Output of a DFT surrogate for known or invented materials (not simulated directly).

Ti2ZnC (R-3m) / ML-r2SCAN meta-GGA / intraband plasma frequency 3.90 eV